| compound | space group | case | theory | IP [eV] |
|---|---|---|---|---|
| monoclinic Bi₃AsSe₆(10-1) surface | P2₁/m | from the bulk band edges | ML-r2SCAN+rVV10 | 5.06 |
| rhombohedral Sr₂₄Nb₁₅SbO₆₄(10-17) surface | R3m | from the bulk band edges | ML-r2SCAN | 5.50 |
| orthorhombic Li₄Cr₄Pt₃S₃O₂₆(100) surface | P2₁2₁2₁ | from the bulk band edges | ML-r2SCAN | 6.61 |
| monoclinic SrGa₄Se₇(010) surface | Pc | from the bulk band edges | ML-HSE06 | 6.21 |
| monoclinic PtHf₂S₅(201) surface | C2/m | from the bulk band edges | ML-HSE06 | 6.22 |
| C16H22N8O | C2 | (11-1) surface, from the bulk band edges | ML-r2SCAN | 5.56 |
| monoclinic RaMn(SbO₄)C₂(001) surface | P2₁/c | from the bulk band edges | ML-HSE06 | 4.91 |
| orthorhombic rubidium dihydrogen orthophosphate(100) surface | Fdd2 | from the bulk band edges | ML-r2SCAN | 7.33 |